# A fitted model's guesses (not calculations)

Compound, Method, Density [g/cc]
GaGeS glass (atomic ratio Ga:Ge:S = 7:12:81), an ML model of a learned potential, 2.33